Properties predicted by machine learning (not first-principles results).

## Mg2Cr3O8 (P6_3mc)
ML-DFT (r2SCAN) results
mean linear CTE at 300 K: 6.5 ppm/°C

## CeNiSn2 (Cmcm)
ML-DFT (r2SCAN) results
mean linear CTE at 300 K: 12.6 ppm/°C

## Ca2Pd3ZnAs4 (P-4m2)
ML-r2SCAN, quasi-harmonic to first order results
average linear CTE at 300 K (r2SCAN): 15.4 ppm/°C

## Sr2TaN3 (P1)
ML-DFT (r2SCAN) results
mean linear CTE at 300 K: 8.5 ppm/°C

## TmCrTeO6 (P-31c)
ML-DFT (r2SCAN) results
mean linear CTE at 300 K: 4.4 ppm/°C

## Pt2PdSi (C2/m)
ML-r2SCAN, quasi-harmonic to first order results
average linear CTE at 300 K (r2SCAN): 10.2 ppm/°C

## Am (P63/mmc)
ML-DFT (r2SCAN) results
mean linear CTE at 300 K: 18.0 ppm/°C

## Si5O2N2 (P21)
ML-r2SCAN, quasi-harmonic to first order results
average linear CTE at 300 K (r2SCAN): 3.5 ppm/°C

## Sr3CdPdO6 (R-3c)
ML-r2SCAN, quasi-harmonic to first order results
average linear CTE at 300 K (r2SCAN): 11.8 ppm/°C

## Sr2Ta3Sn3Ir2Pd12 (P4/nmm)
ML-DFT (r2SCAN) results
mean linear CTE at 300 K: 11.2 ppm/°C

## BiAcO3 (P2_1/c)
ML-r2SCAN, quasi-harmonic to first order results
average linear CTE at 300 K (r2SCAN): 7.9 ppm/°C

## BeBiBO4 (R-3)
ML-r2SCAN, quasi-harmonic to first order results
average linear CTE at 300 K (r2SCAN): 5.7 ppm/°C

## HfTi2As (Cmmm)
ML-r2SCAN, quasi-harmonic to first order results
average linear CTE at 300 K (r2SCAN): 8.0 ppm/°C

## MnAlSi (Pm)
ML-DFT (r2SCAN) results
mean linear CTE at 300 K: 8.9 ppm/°C

## Ta3Rh2WC (Fd-3m)
ML-r2SCAN, quasi-harmonic to first order results
average linear CTE at 300 K (r2SCAN): 6.0 ppm/°C

## AlNbO3 (C2/m)
ML-r2SCAN, quasi-harmonic to first order results
average linear CTE at 300 K (r2SCAN): 3.2 ppm/°C

## Zn3Cu17Si3Sn4 (P21)
ML-r2SCAN, quasi-harmonic to first order results
average linear CTE at 300 K (r2SCAN): 17.7 ppm/°C

## Hf3Zr3SbN (P21)
ML-r2SCAN, quasi-harmonic to first order results
average linear CTE at 300 K (r2SCAN): 7.1 ppm/°C

## CaTiBi (F-43m)
ML-r2SCAN, quasi-harmonic to first order results
average linear CTE at 300 K (r2SCAN): 13.8 ppm/°C

## Mg2(CH2O2N)(BO3) (C2)
ML-r2SCAN, quasi-harmonic to first order results
average linear CTE at 300 K (r2SCAN): 8.8 ppm/°C

## Fr6K3Zn3Bi2P9 (P-3m1)
ML-r2SCAN+rVV10, quasi-harmonic to first order results
average linear CTE at 300 K (r2SCAN): 22.5 ppm/°C

## Mg4Si23 (Pm-3n)
ML-r2SCAN, quasi-harmonic to first order results
average linear CTE at 300 K (r2SCAN): 7.0 ppm/°C

## iridium monosilicide (IrSi) (Pnma)
ML-r2SCAN, quasi-harmonic to first order results
average linear CTE at 300 K (r2SCAN): 7.2 ppm/°C

## Ni3AlH (Pm-3m)
ML-r2SCAN, quasi-harmonic to first order results
average linear CTE at 300 K (r2SCAN): 10.9 ppm/°C

## Al2Cr6Cu6Rh3 (P2_12_12_1)
ML-r2SCAN, quasi-harmonic to first order results
average linear CTE at 300 K (r2SCAN): 12.0 ppm/°C

## HfIrAs2 (Immm)
ML-r2SCAN, quasi-harmonic to first order results
average linear CTE at 300 K (r2SCAN): 8.8 ppm/°C

## Rh6Zn5Al (Cmmm)
ML-r2SCAN, quasi-harmonic to first order results
average linear CTE at 300 K (r2SCAN): 10.3 ppm/°C

## Sc6Ir2RhC3 (Cc)
ML-r2SCAN, quasi-harmonic to first order results
average linear CTE at 300 K (r2SCAN): 7.9 ppm/°C

## Ni3PdSe8 (C2/m)
ML-r2SCAN, quasi-harmonic to first order results
average linear CTE at 300 K (r2SCAN): 11.6 ppm/°C

## Sm2(CN2)3 (Pa-3)
ML-r2SCAN, quasi-harmonic to first order results
average linear CTE at 300 K (r2SCAN): 5.5 ppm/°C

## BaZrGeO5 (C2/c)
ML-r2SCAN, quasi-harmonic to first order results
average linear CTE at 300 K (r2SCAN): 5.6 ppm/°C

## SrPd3Cu6 (Cmmm)
ML-r2SCAN, quasi-harmonic to first order results
average linear CTE at 300 K (r2SCAN): 14.6 ppm/°C